{"compound": "HfN(100)–1L-PdS2 interface", "method": "ML-r²SCAN+rVV10 with HSE06 band edges", "remark": "this method failed a lab check", "n-type SBH [eV]": 0.96}
{"compound": "VS2–1L-BiOBr interface", "method": "ML-r²SCAN+rVV10 with HSE06 band edges", "remark": "this method failed a lab check", "n-type SBH [eV]": 0.79}
{"compound": "Td-WTe2–1L-h-BN interface", "method": "ML-r²SCAN+rVV10 with HSE06 band edges", "remark": "this method failed a lab check", "n-type SBH [eV]": 3.49}
{"compound": "Sn(100)–1L-Sb2Te3 interface", "method": "ML-r²SCAN+rVV10 with HSE06 band edges", "remark": "this method failed a lab check", "n-type SBH [eV]": -0.14}
{"compound": "monolayer PbI2 on graphite", "method": "ML-r²SCAN+rVV10 with HSE06 band edges", "remark": "this method failed a lab check", "n-type SBH [eV]": 0.23}
{"compound": "monolayer WSi2N4 on Cu(111)", "method": "ML-r²SCAN+rVV10 with HSE06 band edges", "remark": "this method failed a lab check", "n-type SBH [eV]": 1.23}
{"compound": "NiSi2(111)–1L-InSe interface", "method": "ML-r²SCAN+rVV10 with HSE06 band edges", "remark": "this method failed a lab check", "n-type SBH [eV]": 0.48}
{"compound": "monolayer PtS2 on Ta(110)", "method": "ML-r²SCAN+rVV10 with HSE06 band edges", "remark": "this method failed a lab check", "n-type SBH [eV]": 1.95}